Machine-learning estimates, not calculations

GaP (gallium phosphide), Zn(Ga)–Na(Ga) by ML-hybrid DFT (HSE06) (remark: shallow levels aren't counted) => charge-state transition level (−/0) referenced to the VBM 0.17 eV
low quartz (SiO2), Li(Si)–Cd(Si) by ML-predicted hybrid DFT (HSE06) (remark: shallow levels aren't counted) => charge-state transition level (0/+) referenced to the VBM 1.08 eV
hafnon (HfSiO4), Re(Hf)–Ge(Hf) by surrogate hybrid DFT (HSE06) (remark: shallow levels aren't counted) => charge-state transition level (5−/4−) referenced to the VBM 7.03 eV
fluorite CaF2, Sb(Ca)–C(F) by surrogate hybrid DFT (HSE06) (remark: shallow levels aren't counted) => charge-state transition level (+/2+) referenced to the VBM 4.17 eV
β-Ga2O3, Fe(i)–Te(O) by surrogate hybrid DFT (HSE06) (remark: shallow levels aren't counted) => charge-state transition level (0/+) referenced to the VBM 3.71 eV
AlAs (aluminum arsenide), Zr(Al)–Sn(Al) by ML-estimated hybrid DFT (HSE06) (remark: shallow levels aren't counted) => charge-state transition level (+/2+) referenced to the VBM 1.45 eV
wurtzite GaN (P63mc), Cu on Ga's site next to Sr on Ga's site by ML-predicted hybrid DFT (HSE06) (remark: shallow levels aren't counted) => charge-state transition level (3−/2−) referenced to the VBM 2.38 eV
4H-SiC (P6_3mc, no. 186), Cr(i)–Si(C) by ML-hybrid DFT (HSE06) (remark: shallow levels aren't counted) => charge-state transition level (+/2+) referenced to the VBM 1.41 eV
sinoite (Si2N2O), H(i)–Cd(Si) by ML-estimated hybrid DFT (HSE06) (remark: shallow levels aren't counted) => charge-state transition level (0/+) referenced to the VBM 0.31 eV
Si, Mn(i)–Sb(Si) by estimated hybrid DFT (HSE06) (remark: shallow levels aren't counted) => charge-state transition level (0/+) referenced to the VBM 1.01 eV
2H-WS2, Ga(W)–Ga(W) by surrogate hybrid DFT (HSE06) (remark: shallow levels aren't counted) => charge-state transition level (4−/3−) referenced to the VBM 1.46 eV
ferroelectric orthorhombic HfO2, N(O)–Ca(Hf) by estimated hybrid DFT (HSE06) (remark: shallow levels aren't counted) => charge-state transition level (2+/3+) referenced to the VBM 1.48 eV
2H-MoS2 (P63/mmc), Ga on Mo's site next to Ta on Mo's site by ML-estimated hybrid DFT (HSE06) (remark: shallow levels aren't counted) => charge-state transition level (3−/2−) referenced to the VBM 0.97 eV
rutile TiO2, Cu(i)–Co(i) by ML-predicted hybrid DFT (HSE06) (remark: shallow levels aren't counted) => charge-state transition level (3+/4+) referenced to the VBM 1.53 eV
rutile SnO2, Si(Sn)–Ca(Sn) by ML-predicted hybrid DFT (HSE06) (remark: shallow levels aren't counted) => charge-state transition level (+/2+) referenced to the VBM 0.03 eV
β-Si3N4, Te(N)–Br(N) by ML-predicted hybrid DFT (HSE06) (remark: shallow levels aren't counted) => charge-state transition level (+/3+) referenced to the VBM 2.74 eV